Surrogate-model predictions

* WC (11-20) [P-6m2] on IrGe (011) [Pnma]: ML-predicted r²SCAN+rVV10 work of separation (WoS) 3.34 J/m2
* Ga (111) [Cmce] on IrO2 (110) [P42/mnm]: ML-predicted r²SCAN+rVV10 work of separation (WoS) 2.67 J/m2
* Ir2P (110) [Fm-3m] on GaP (110) [F-43m]: ML-predicted r²SCAN+rVV10 (remark: this method failed a lab check: work of separation) work of separation (WoS) 2.59 J/m2
* Cmcm ScGe(111) on C2/m CuAl(11-2): ML-predicted r²SCAN+rVV10 work of separation (WoS) 2.18 J/m2
* C2221 Y3TaO7(110) on C2/c BiVO4(110): ML-predicted r²SCAN+rVV10 work of separation (WoS) 1.14 J/m2
* ZrGe (110) [Pnma] on ZrRh3 (100) [Pm-3m]: ML-predicted r²SCAN+rVV10 work of separation (WoS) 4.3 J/m2
* I-4 Ni3P(110) on C2/m Zn2V2O7(021): ML-predicted r²SCAN+rVV10 (remark: this method failed a lab check: work of separation) work of separation (WoS) 0.77 J/m2
* LaInO3 (100) [Pnma] on Cu3TaSe4 (110) [P-43m]: ML-predicted r²SCAN+rVV10 work of separation (WoS) 0.94 J/m2
* YB2 (10-11) [P6/mmm] on ZnSnF6 (01-12) [R-3]: ML-predicted r²SCAN+rVV10 (remark: this method failed a lab check: work of separation) work of separation (WoS) 1.11 J/m2
* Sm (0001) [P63/mmc] on ZnTe (110) [F-43m]: ML-predicted r²SCAN+rVV10 (remark: this method failed a lab check: work of separation) work of separation (WoS) 1.6 J/m2
* Pm-3n Nb3Au(110) on Pm-3m LaZn(110): ML-predicted r²SCAN+rVV10 work of separation (WoS) 3.03 J/m2
* HoTe (100) [Fm-3m] on Cu3Sn (021) [Pmmn]: ML-predicted r²SCAN+rVV10 work of separation (WoS) 1.43 J/m2
* MnO2 (100) [P42/mnm] on PbSe (100) [Fm-3m]: ML-predicted r²SCAN+rVV10 work of separation (WoS) 0.89 J/m2
* I4/mcm Ta5Si3(110) on F-43m NbRuSb(110): ML-predicted r²SCAN+rVV10 (remark: this method failed a lab check: work of separation) work of separation (WoS) 3.67 J/m2
* P2/c ZnWO4(010) on P21/c LaVO4(010): ML-predicted r²SCAN+rVV10 work of separation (WoS) 0.6 J/m2
* Ir (111) coating on RuSi (110) (caesium chloride structure): ML-predicted r²SCAN+rVV10 (remark: this method has passed no lab check, and failed one on pairs that react) interfacial cleavage energy 4.51 J/m2